crystal, symmetry, theory, remark, result
Al₁₆Co₇Sr₆, Fm3̄m, ML-DFT (r2SCAN), -, mean linear CTE at room temperature 13.4 ppm/K
Y₂GeO₅(101̄) (C2/c) covered by MgBr₂(0001) (P3̄m1), -, ML-r2SCAN+rVV10, this method failed a lab check, ideal work of separation 0.24 J m⁻²
(601̄) AuCaO₂ surface, C2/m, ML-RPBE, -, RPBE adsorption energy of O 2.51 eV
(010) TiGeRuO₆ surface, P1̄, an ML model of the study of adsorption in HSE06+D4 (starting from r2SCAN's structures), -, E_ads of OH (HSE06+D4) 1.12 eV
"crystalline Tc on ZrO₂, with 4.5 O/nm² at the interface", -, ML-DFT (r2SCAN), a learned potential made the glass, work of separation W_sep without relaxation 2.46 J m⁻²
C₂₂H₂₈MgN₂O₁₀, P1̄, ML-DFT (r2SCAN), -, static εr 4.22
"film of SrMg(110) (Pm3̄m) on BiVO₄(111̄) (C2/c), fit 4", -, ML-r2SCAN+rVV10 with HSE06 band edges, this method failed a lab check, electron barrier height 0.15 eV
"non-crystalline gallium yttrium aluminum oxide (Y/(Ga+Y+Al) = 0.29, Al/(Ga+Y+Al) = 0.24)", -, ML-r2SCAN+rVV10, a learned potential made the glass, Young's modulus 115 GPa